At the ML-r²SCAN level, Zr6C3ON2 (space group C2/m) shows a modulus of rigidity (G) of 160 GPa.
At the ML-r²SCAN level, BaAlB4O8(OH)·H2O (space group P-1) shows an electron effective mass m* of 0.55 m₀.
At the ML-r²SCAN+rVV10 level, the (331) surface of In3AsSe4 (space group P-43m) shows a specific surface energy of 0.30 J/m^2.
At the ML-r²SCAN+rVV10 level, LiMg2BTe (space group R3) shows an incompressibility of 45.3 GPa.
At the ML-r²SCAN+rVV10 level, bilayer AuAgCl4 (remark: this method failed a lab check) shows a separation energy per unit area of 0.233 J/m^2.
At the ML-r²SCAN+rVV10 level, CaZr3B12C2(11-20) (space group R-3m) shows a specific surface energy of 2.95 J/m^2.
At the ML-r²SCAN+rVV10 with HSE06 band edges level, ML ZrNCl contacted by HfN(100) (remark: this method failed a lab check) shows an n-type SBH of -0.25 eV.
According to ML-r²SCAN with HSE06 band edges, a Ge_P center in Be2Si2As3P (space group C2) (remark: further charges may be stable) has an acceptor ionization energy (0/−1) of 0.41 eV.
According to ML-r²SCAN+rVV10 with HSE06 band edges, a film of orthorhombic CaSnO3(100) on cubic InP(110) has a VBM of CaSnO3 relative to InP of -2.77 eV.
At the ML-r²SCAN+U level, KBaGdMo3O12 (space group Cc) shows a modulus of rigidity (G) of 24.6 GPa.
According to ML-r²SCAN, V2Mn2SiB6 (space group Cmmm) has an estimated bandgap of 0.00 eV.
According to an ML model of a dielectric-dependent hybrid + spin-orbit coupling, the PbHf0.75Ti0.25O3–PbZr0.5Ti0.5O3 heterointerface on PbZr0.5Ti0.5O3(001) (remark: this method failed a lab check) has a CBM of PbZr0.5Ti0.5O3 relative to PbHf0.75Ti0.25O3 of 0.01 eV.